Machine-learning estimates, not calculations

estimated HSE06 predicts that Ga on Zn's site next to Hf on Zn's site in InGaZnO4 [P2/m] (an ordered alloy) has an equilibrium binding energy at mid-gap of -0.6 eV.
estimated HSE06 gives the In_Hf-K_i pair in HfZrO4 [Pc] (an ordered alloy) a binding energy (positive if they attract) (In_Hf(-1) + K_i(+1) → In_Hf–K_i(0)) of 0.42 eV.
ML-HSE06 predicts that one S atom in place of a host Ge atom and the I-on-Ge substitution on neighbouring sites in diamond-cubic Ge [Fd-3m] has a binding energy (positive if they attract) (I_Ge(+2) + S_Ge(+1) → I_Ge–S_Ge(+3)) of 1.77 eV.
ML-predicted HSE06 predicts that a complex of an Al atom occupying an In site and substitutional W on the In sublattice in zinc-blende InP has a binding energy, neutral complex from neutral partners of -0.03 eV.
ML-estimated HSE06 gives the 1NN complex of the F_i defect with Sn substituting for Zr in monoclinic ZrO2 [P21/c] a binding energy (positive if they attract) (Sn_Zr(0) + F_i(0) → Sn_Zr–F_i(0)) of 0.06 eV.
estimated HSE06 gives Cl substituting for O next to a Ti atom occupying a Cu site in Cu2O [Pn-3m] an energy lowering upon pairing, Cl_O(+1) + Ti_Cu(+1) → Cl_O–Ti_Cu(+2) of -0.5 eV.
ML-estimated HSE06 predicts that a nearest-neighbor pair of Mo replacing a B atom and substitutional As on the B sublattice in cubic BAs [F-43m] has a binding energy with the Fermi level at the valence band's top of -1.35 eV.
ML-estimated HSE06 gives the F_Si-Co_i complex in diamond cubic Si a binding energy for E_F pinned at mid-gap of 1.23 eV.